Estimates from a network trained on simulations for real and hypothetical materials (not calculations).

| Compound | Space group | Theory | Remark | Maximum zone-center phonon frequency (no LO-TO splitting) [1/cm] |
|---|---|---|---|---|
| BaSO₃ | No. 11 | ML-r2SCAN | without LO-TO splitting | 982 |
| W₂SnTe₆ | No. 187 | ML-r²SCAN+rVV10 | without LO-TO splitting | 236 |
| NbAsO₄ | No. 13 | ML-r²SCAN+U | without LO-TO splitting | 888 |
| Cs4HfCd2SiO8 | P-3m1 | ML-r2SCAN | without LO-TO splitting | 895 |
| Li₂SnCl₄F₂ | No. 4 | ML-r2SCAN | without LO-TO splitting | 530 |
| Y₃Bi₃Sb₂Se₆ | No. 11 | ML-r²SCAN+rVV10 | without LO-TO splitting | 221 |
| Ba₃(PO₄)₂ | No. 14 | ML-r2SCAN | without LO-TO splitting | 1078 |
| RbAlO₂ | No. 15 | ML-r²SCAN+rVV10 | without LO-TO splitting | 892 |
| CdC₂O₂As₂H₆I₂ | No. 2 | ML-r²SCAN+rVV10 | without LO-TO splitting | 3395 |
| SOF₄ | No. 14 | ML-r²SCAN+rVV10 | without LO-TO splitting | 1268 |
| SiTe2As2Pt3S8 | P-1 | ML-r²SCAN+rVV10 | without LO-TO splitting | 587 |
| Zn₂SiS₄ | No. 20 | ML-r²SCAN+rVV10 | without LO-TO splitting | 539 |
| La₃InTe₃I₁₀ | No. 14 | ML-r²SCAN+rVV10 | without LO-TO splitting | 181 |
| Cs2LiSc2FeF12 | R-3m | ML-r²SCAN+U | without LO-TO splitting | 608 |
| YGaTeSe | P42/mnm | ML-HSEsol | without LO-TO splitting | 200 |
| Sm₅Hf₂Ti₃O₁₅ | No. 25 | ML-r2SCAN | without LO-TO splitting | 705 |